Bi$_{31}$TcAs$_{16}$S$_{32}$ [Pm], T = 300 K / ML-r2SCAN+rVV10 / wavenumber below which vibrational modes carry 90% of the heat current: 100 cm-1
BaY$_{4}$SnGe$_{2}$O$_{12}$ [C2], T = 300 K / ML-DFT-r2SCAN / wavenumber below which vibrational modes carry 90% of the heat current: 191 cm-1
HgMnTeO$_{6}$ [P-31c], T = 300 K / ML-r2SCAN+U / wavenumber below which vibrational modes carry 90% of the heat current: 282 cm-1
ZnMnZr$_{2}$O$_{6}$ [R3], T = 300 K / ML-r2SCAN+U / wavenumber below which vibrational modes carry 90% of the heat current: 195 cm-1
Mg$_{2}$FeCO$_{6}$ [R3], T = 300 K / ML-r2SCAN+U / wavenumber below which vibrational modes carry 90% of the heat current: 209 cm-1
C$_{14}$H$_{17}$N$_{5}$ [P-1], T = 300 K / ML-r2SCAN+rVV10 / wavenumber below which vibrational modes carry 90% of the heat current: 130 cm-1
LiZnN [Pnma], at 300 K / ML-DFT-r2SCAN / wavenumber below which vibrational modes carry 90% of the heat current: 200 cm-1
CoRh2O4 [Fd-3m], at 300 K / ML-r2SCAN+U / wavenumber below which vibrational modes carry 90% of the heat current: 193 cm-1
AuInSe2 [R-3m], at 300 K / ML-r2SCAN+rVV10 / wavenumber below which vibrational modes carry 90% of the heat current: 83 cm-1
SrSnAs2 [I-42d], at 300 K / ML-r2SCAN+rVV10 / wavenumber below which vibrational modes carry 90% of the heat current: 119 cm-1
InB7Se6N8 [P1], at 300 K / ML-DFT-r2SCAN / wavenumber below which vibrational modes carry 90% of the heat current: 348 cm-1
Ca$_{4}$PtO$_{6}$ [R-3c], T = 300 K / ML-DFT-r2SCAN / wavenumber below which vibrational modes carry 90% of the heat current: 237 cm-1
VCrF$_{6}$ [R-3], T = 300 K / ML-r2SCAN+U / wavenumber below which vibrational modes carry 90% of the heat current: 243 cm-1
Ba2CdCr3O7 [Cm], at 300 K / ML-r2SCAN+U / wavenumber below which vibrational modes carry 90% of the heat current: 281 cm-1
C$_{24}$H$_{36}$N$_{2}$O$_{6}$S$_{2}$ [P-1], T = 300 K / ML-r2SCAN+rVV10 / wavenumber below which vibrational modes carry 90% of the heat current: 141 cm-1
Y3GaSe6 [Cmc21], at 300 K / ML-DFT-r2SCAN / wavenumber below which vibrational modes carry 90% of the heat current: 96 cm-1